Output of a DFT surrogate for possibly hypothetical materials (not calculations):

With ML-HSE06, we obtain for K(Se) in Ag2 Ge1 Hg1 I2 Se2 in C2 (remark: further charges may be stable) a charge-state transition level (+1/0) referenced to the VBM of 0.70 eV.
With ML-DD-RSH-CAM, we obtain for interstitial O in Ba3Cd3As4O16 in R-3m (remark: further charges may be stable) a charge-state transition level (+1/0) referenced to the VBM of 2.60 eV.
With ML-r2SCAN with HSE06 band edges, we obtain for Sb(Al) in Al1 O12 Sb2 Y1 Zn4 in P1̄ (remark: further charges may be stable) a charge-state transition level (+1/0) referenced to the VBM of 3.30 eV.
With ML-DD-RSH-CAM, we obtain for V(O) in O5 Ru1 Y2 in P4₂/m (remark: further charges may be stable) a charge-state transition level (+1/0) referenced to the VBM of 2.19 eV.
Calculations on Sn(Se) in Hf1 Se3 Sn1 in Pnma with ML-HSE06 (remark: further charges may be stable) yield a charge-state transition level (+1/0) referenced to the VBM of 0.69 eV.
Calculations on Sc(Mg) in Mg1 Sc2 Se4 in Fd3̄m with ML-r2SCAN with HSE06 band edges (remark: further charges may be stable) yield a charge-state transition level (+1/0) referenced to the VBM of 1.99 eV.
Calculations on In(Mg) in As10 Ga8 Mg3 in P3m1 with ML-r2SCAN+rVV10 with HSE06 band edges (remark: further charges may be stable) yield a charge-state transition level (+1/0) referenced to the VBM of 0.96 eV.
With ML-HSE06, we obtain for Liᵢ in Li1 Nb1 O3 in R3c (remark: further charges may be stable) a charge-state transition level (+1/0) referenced to the VBM of 4.47 eV.
Calculations on Pm(Ca) in B2 Ca1 O6 Si1 in R3̄ with ML-r2SCAN with HSE06 band edges (remark: further charges may be stable; 4f levels left out) yield a charge-state transition level (+1/0) referenced to the VBM of 6.58 eV.
Calculations on Ba(O) in La2 Mo1 O6 in I4₁/acd with ML-HSE06 (remark: further charges may be stable) yield a charge-state transition level (+1/0) referenced to the VBM of 3.22 eV.
Calculations on Ni(H) in RDP (RbH₂PO₄) in I4̄2d with ML-r2SCAN with HSE06 band edges (remark: further charges may be stable) yield a charge-state transition level (+1/0) referenced to the VBM of 2.67 eV.
Calculations on Al(Mg) in Hf2 Mg1 O5 in Cmcm with ML-r2SCAN with HSE06 band edges (remark: further charges may be stable) yield a charge-state transition level (+1/0) referenced to the VBM of 5.50 eV.